# Approximate values from a learned model for possibly hypothetical materials

Q: What does an ML model of a learned potential give for non-crystalline Ge₀.₂₆As₀.₁₈Se₀.₅₆?
A: The density is 4.2 g cm⁻³.

Task: estimate the ML-r2SCAN+rVV10 with HSE06 band edges result for a Se self-interstitial (Seᵢ) in Ba₂LuInSe₅ in Cmc2₁ (remark: further charges may be stable).
Answer: (0/+1) donor level above the valence band 0.5 eV

Q: What does ML-HSE06+SOC give for GaAsP (25% P)/AlAsP (43.75% P) (substrate: In₀.₀₆₂₅Al₀.₉₃₇₅P(001)) (remark: this method failed a lab check)?
A: The conduction band lineup (second layer measured from the first layer) is -0.5 eV.

Q: What does ML-DFT-r2SCAN give for ZrPd₈Zn₂ in C2/m?
A: The plasma energy ħω_p is 3.4 eV.

Task: estimate the ML-r2SCAN, quasi-harmonic to first order result for Pt16Nb3 in Pm.
Answer: direction-averaged linear expansion coefficient α_L(300 K) computed with the r2SCAN functional 9 ppm/°C

Task: estimate the ML-DFT-r2SCAN result for KRh₆As₄ in P6̄m2.
Answer: modulus of rigidity (G) 69 GPa

Task: estimate the ML-DFT-HSE06 result for CrIn₄P₇H₂₄N₄O₂₄ (112̄0) in P6₃mc (from the bulk band edges).
Answer: ionization energy 7.3 eV

Task: estimate the ML-DD-RSH-CAM result for H in an interstitial position (Hᵢ) in SrSiO₃ in C2/c (remark: further charges may be stable).
Answer: (0/+1) donor level above the valence band 6.1 eV

Task: estimate the ML-r2SCAN+rVV10 result for NiIrO5 in Pmn21.
Answer: predicted E_g 0.0 eV

Task: estimate the ML-r2SCAN+rVV10 result for K₈Ni₃ZnTe₄ (210) in Pm3̄m.
Answer: surface energy per unit area 0.4 J m⁻²

Task: estimate the ML-r2SCAN with HSE06's shift result for amorphous Ge21Sb14Te65 (remark: a learned potential made the glass; this method failed a lab check).
Answer: predicted optical gap E_opt from Tauc extrapolation 0.5 eV

Q: What does ML-RPBE give for Li₂MgHgP₂ (100) in P4̄m2?
A: The RPBE ΔE_ads(*H) is 0.2 eV.

Task: estimate the ML model of the study of adsorption in HSE06+D4 (starting from r2SCAN's structures) result for Sm₅Rh₂O₁₂ (112̄) in C2/m.
Answer: adsorption energy E_ads of OH calculated using HSE06 with the D4 dispersion correction 0.7 eV

Q: What does ML-DFT-HSE06 give for MgNiF₅ in C2/c?
A: The predicted E_g is 3.5 eV.

Q: What does ML-r2SCAN+rVV10 with HSE06 band edges give for P212121 GeF2(011) on I-42d CuInS2(110)?
A: The valence band lineup (film measured from the substrate) is -1.8 eV.

Q: What does ML-r2SCAN+rVV10 with HSE06 band edges give for a film of Rh (111) on NaCl (001) (rock salt structure)?
A: The n-SBH is 3.0 eV.